Calculated results with some random noise added

* silicon, N on Si's site next to S on Si's site: approximate HSE06 binding energy (positive if they attract) (Fermi level at the conduction band's bottom) 2.36 eV